Machine-learning estimates, not calculations

At the estimated r2SCAN meta-GGA level, Ni migration by the vacancy mechanism in SiC [F-43m] (3C, on C's site, paired with a vacancy of C, charge 0) shows a migration barrier of 5.2 eV.
According to ML-HSE06 hybrid DFT, Si on O's site next to interstitial N in monoclinic HfO2 [P21/c] has a pairing energy (energy released on pairing) for Si_O^•••• + N_i^• ⇌ (Si_O–N_i)^••••• of 2.52 eV.
According to ML-predicted HSE06 hybrid DFT, interstitial copper paired with interstitial copper in sapphire (Al2O3) has a pairing energy (energy released on pairing) for Cu_i′ + Cu_i′ ⇌ (Cu_i–Cu_i)′′ of 0.74 eV.